Machine-learning estimates, not calculations

Q: What does ML-HSE06 give for the 1NN complex of one Cu atom in an interstitial position with the Li interstitial in wurtzite ZnO?
A: The pair binding energy at total charge +3 is -0.82 eV.

Task: estimate the estimated HSE06 result for a complex of substitutional Ta on the Ge sublattice and Zn on the Ge site in rutile GeO2.
Answer: complex binding energy with E_F at the valence band's top 0.16 eV

Task: estimate the ML-estimated HSE06 result for a nearest-neighbor pair of O at a Si site and substitutional Mg on the Si sublattice in α-quartz SiO2.
Answer: pair binding energy at total charge +2 1.77 eV

Q: What does ML-estimated HSE06 give for Ba substituting for In next to substitutional Te on the O sublattice in cubic In2O3?
A: The binding energy (positive if they attract) (Ba_In(+1) + Te_O(+4) → Ba_In–Te_O(+5)) is 3.65 eV.

Task: estimate the surrogate HSE06 result for Cd on C's site next to interstitial Cl in 4H-SiC.
Answer: defect-pair binding energy for Cd_C(+1) + Cl_i(+1) → Cd_C–Cl_i(+2) 0.64 eV

Q: What does ML-predicted HSE06 give for the 1NN complex of a single Cu interstitial with S on the O sublattice in alpha-Al2O3?
A: The reaction energy gain for S_O(0) + Cu_i(+2) → S_O–Cu_i(+2) is 0.63 eV.

Task: estimate the surrogate HSE06 result for Al substituting for Si next to substitutional I on the O site in hafnon, HfSiO4.
Answer: equilibrium binding energy at mid-gap 0.87 eV

Task: estimate the surrogate HSE06 result for the Zr_Sn-V_Sn pair in rutile SnO2.
Answer: binding energy with pair and constituents neutral 1.12 eV

Task: estimate the ML-predicted HSE06 result for Ge on W's site next to K on W's site in 2H-WS2 (space group P63/mmc).
Answer: association energy for Ge_W(0) + K_W(0) → Ge_W–K_W(0) 1.26 eV

Q: What does surrogate HSE06 give for the N_S-F_i pair in 2H-MoS2 (space group P63/mmc)?
A: The binding energy of the complex formed via N_S(-1) + F_i(-1) → N_S–F_i(-2) is -0.14 eV.

Q: What does ML-HSE06 give for the nearest-neighbour pair of B substituting for Al and interstitial Li in rhombohedral LaAlO3?
A: The complex binding energy, B_Al(+1) + Li_i(+1) → B_Al–Li_i(+2) is 0.41 eV.

Task: estimate the ML-HSE06 result for the Zn_Si-O_i complex in β-Si3N4.
Answer: neutral complex dissociation energy 0.91 eV

Task: estimate the ML-estimated HSE06 result for one Ni atom in place of a host Ga atom directly beside the Fe_Ga substitutional defect in beta-Ga2O3 (space group C2/m).
Answer: binding energy of the complex formed via Fe_Ga(0) + Ni_Ga(-1) → Fe_Ga–Ni_Ga(-1) 0 eV

Q: What does ML-estimated HSE06 give for Si at an O site paired with an O_i interstitial in monoclinic HfO2?
A: The binding energy (positive if they attract) (between neutral defects) is 4.32 eV.

Task: estimate the ML-predicted HSE06 result for the In_Zn-N_i pair in zinc-blende ZnSe.
Answer: binding energy (positive if they attract) (In_Zn(+1) + N_i(0) → In_Zn–N_i(+1)) 0.17 eV

Task: estimate the ML-HSE06 result for a single N atom replacing O directly beside As substituting for O in MgO (space group Fm-3m).
Answer: binding energy of the +2 complex 2.2 eV

Task: estimate the estimated HSE06 result for the nearest-neighbour pair of a single Ni interstitial and Fe substituting for Ga in wurtzite GaN (space group P63mc).
Answer: binding energy of the neutral pair 0.52 eV

Q: What does estimated HSE06 give for Li replacing a Si atom next to an extra, interstitial Cu atom in silicon?
A: The binding energy of the pair in charge state -1 is 1.26 eV.

Q: What does ML-estimated HSE06 give for the Te_S-Fe_i complex in zinc-blende ZnS (space group F-43m)?
A: The binding energy (positive if they attract) (between neutral defects) is 0.18 eV.

Task: estimate the estimated HSE06 result for substitutional S on the As site paired with one C atom in an interstitial position at nearest-neighbour distance in cubic GaAs.
Answer: energy released by the reaction S_As(+1) + C_i(-1) + e⁻ → S_As–C_i(-1) 1.02 eV

Task: estimate the ML-HSE06 result for a complex of C replacing a P atom and a Ga atom occupying a P site in cubic InP (space group F-43m).
Answer: binding energy of the +1 complex 0.98 eV

Task: estimate the ML-estimated HSE06 result for an extra K atom between lattice sites as a nearest neighbour of C on the As sublattice in zinc-blende AlAs.
Answer: charge-conserving binding energy for C_As(-1) + K_i(+1) → C_As–K_i(0) 0.44 eV

Q: What does ML-predicted HSE06 give for the In_Sc substitutional defect adjacent to the N_O substitutional defect in bixbyite Sc2O3?
A: The binding energy (positive if they attract) (In_Sc(0) + N_O(+4) → In_Sc–N_O(+4)) is 0.14 eV.

Q: What does ML-HSE06 give for a single Cl atom replacing O paired with one Ni atom in place of a host Y atom at nearest-neighbour distance in bixbyite Y2O3?
A: The reaction energy gain for Cl_O(+1) + Ni_Y(-2) → Cl_O–Ni_Y(-1) is 1.78 eV.